Machine-learning estimates, not calculations

According to ML-r2SCAN, Cr substituting Ti and migrating via a Ti vacancy in TiC (rock-salt) has a migration enthalpy of 5.19 eV. At the ML-r2SCAN level, O_Cu + V_Cu complex in fcc Cu shows a long-range migration barrier of 0.64 eV.